Estimated by a model fitted to DFT

Formula & Symmetry & System & Method & Remark & Result \\
\hline
anatase TiO2 & - & complex of fluorine at an oxygen site and substitutional tellurium on the oxygen sublattice & ML-predicted HSE06 & shallow levels aren't counted & ε(+5/+3) − E_V 1.56 eV \\
m-HfO2 & - & In on the Hf site next to a N atom at an interstitial site & estimated HSE06 & shallow levels aren't counted & ε(+2/+1) referenced to the valence band edge 1.36 eV \\
Hf0.5Zr0.5O2 in hafnia's polar orthorhombic form, with Hf and Zr in alternate (001) planes & - & Be_Hf-Ge_Hf pair & surrogate HSE06 & shallow levels aren't counted & thermodynamic -2/-4 level above the valence band 4.44 eV \\
zinc-blende CdTe & - & Zr on Cd's site next to interstitial Co & ML-estimated HSE06 & shallow levels aren't counted & ε(+3/+1) − E_V 0.98 eV \\
zinc-blende Si$_{0.5}$Ge$_{0.5}$ & - & interstitial Cr atom paired with an interstitial vanadium atom, an ordered alloy & surrogate DFT-HSE06 & shallow levels aren't counted & (0/+1) defect level above the top of the valence band 0.87 eV \\
4H-SiC & P63mc & Sn on the Si sublattice in the first coordination shell of a single Na atom replacing C & surrogate HSE06 & shallow levels aren't counted & transition level above valence band (+3/+2) 0.4 eV \\
zinc-blende GaP & - & substitutional O on the P sublattice next to a C_i interstitial & ML-HSE06 & shallow levels aren't counted & (+1/0) level measured from the valence band maximum 0.9 eV \\
α-quartz SiO2 & - & substitutional N on the O sublattice next to a V_Si vacancy & surrogate HSE06 & shallow levels aren't counted & (0/-1) level measured from the valence band maximum 3.77 eV \\
diamond cubic Si & - & Mg on Si's site next to N on Si's site & ML-HSE06 & shallow levels aren't counted & ε(0/-1) above the valence band maximum 0.31 eV \\
monoclinic ZrO2 & - & nearest-neighbor pair of S on the O site and a Fe atom occupying a Zr site & ML-estimated HSE06 & shallow levels aren't counted & transition level above valence band (+6/+5) 0.62 eV \\
wurtzite GaN & - & K occupying one Ga site paired with a single F interstitial at nearest-neighbour distance & ML-HSE06 & shallow levels aren't counted & transition level above valence band (-1/-2) 1.8 eV \\
hafnon, HfSiO4 & - & F_O-Zr_Si pair & ML-estimated HSE06 & shallow levels aren't counted & ε(-1/-3) above the valence band maximum 6.67 eV \\